Task: estimate the ML-r2SCAN+rVV10 result for rhombohedral Al2O3(11-23) covered by K2O(111), fit 2 (remark: this method failed a lab check).
Answer: work of separation per unit area 1.94 J/m^2

Q: What does ML-GW (G0W0@r2SCAN) give for Fe8AsPS14 in P6_3cm, hexagonal?
A: The predicted electronic band gap is 0.60 eV.

Task: estimate the ML-r2SCAN+rVV10 with HSE06 band edges result for a LaInO3(001)/Lu2SiO5(10-1) junction.
Answer: valence band offset (LaInO3 relative to Lu2SiO5) 0.72 eV

Q: What does an ML model of a dielectric-dependent hybrid+SOC give for the β-(AlxGa1−x)2O3 (x = 0.125)/β-Ga2O3 interface grown on β-In0.25Ga1.75O3(010) (remark: this method failed a lab check)?
A: The valence band offset (β-Al0.25Ga1.75O3 relative to β-Ga2O3) is 0.03 eV.

Task: estimate the ML-HSE06 result for In2GaAlP4 in I-4.
Answer: predicted electronic band gap 2.20 eV

Task: estimate the ML-r2SCAN result for the (001) facet of tetraphosphorus nonaoxide in Pnma, orthorhombic (from the bulk band edges).
Answer: ionization potential (IP) 8.25 eV

Q: What does ML-r2SCAN give for the (0001) facet of SrPdAl5 in R-3m, rhombohedral?
A: The work function φ is 2.76 eV.

Task: estimate the ML-HSE06+SOC result for the Al0.75Ga0.25As0.3125P0.6875/Al0.9375Ga0.0625As0.75P0.25 interface grown on Al0.5Ga0.5As(110) (remark: this method failed a lab check).
Answer: valence band offset (Al0.75Ga0.25As0.3125P0.6875 relative to Al0.9375Ga0.0625As0.75P0.25) -0.03 eV

Q: What does ML-r2SCAN give for Fe6ZnGa2 in Fmmm, orthorhombic?
A: The predicted electronic band gap is 0.00 eV.

Task: estimate the ML-r2SCAN result for the (101) surface of PuNi2Ga2 in P21/c.
Answer: NH3 adsorption energy (r2SCAN) -0.91 eV

Task: estimate the ML-r2SCAN with HSE06's shift result for Te0.82B0.09Sn0.09 glass (remark: a learned potential made the glass; this method failed a lab check).
Answer: predicted Tauc gap energy ET 0.47 eV

Q: What does ML-r2SCAN with hybrid band edges give for amorphous Ge0.8Si0.2O1.22N0.52 on GaN (remark: a learned potential made the glass; this method failed a lab check)?
A: The electron injection barrier is 1.07 eV.

Task: estimate the ML-r2SCAN+rVV10 with HSE06 band edges result for the Cr(110)/Sr3SiO(100) contact (remark: this method failed a lab check).
Answer: electron injection barrier 0.76 eV

Task: estimate the ML-r2SCAN result for MgIr15Ga8 in I-4m2, tetragonal.
Answer: formation energy from the elements -0.30 eV/atom

Q: What does ML-r2SCANh give for Zn2OS in I-42d, tetragonal?
A: The formation energy from the elements is -1.28 eV/atom.

Task: estimate the ML-r2SCAN with HSE06 band edges result for Co on Te's site in BeTe in P63mc (remark: further charges may be stable).
Answer: trap level Et − Ev (0/-) 0.94 eV